DyPd₂Ga₂C is associated with an ML-estimated electrical resistivity ρ of 36.4 μΩ cm.
Pb5Bi17O43As5 is associated with an ML-estimated volume modulus of 41 GPa.
NaF₂ is associated with an ML-estimated band gap E_g of 0.28 electron-volts.
Ca4ErAl3O10 [Cm] is associated with an ML-estimated thermal conductivity of 4.61 W/m·K.
Ca0.1Eu0.9Co2As2 is associated with an ML-estimated volume modulus of 55 GPa.
Sr₄PrB₃O₁₀ is associated with an ML-estimated static dielectric constant of 10.5.
Ba₃Dy₂P₄S₁₅.₉₂O₀.₀₈ is associated with an ML-estimated band gap E_g of 3.09 electron-volts.
SrSiSb₂ is associated with an ML-estimated band gap E_g of 0.71 electron-volts.
K₄TiS₄ is associated with an ML-estimated thermionic work function of 3.38 eV.
NH₄V₄O₆Cl is associated with an ML-estimated volume modulus of 78 GPa.
P-3m1 Zn0.75Cd0.25Re2O8 is associated with an ML-estimated cell parameter c of 7.97 ångströms.
K9ZnSiAs3P2 is associated with an ML-estimated Debye characteristic temperature of 209 K.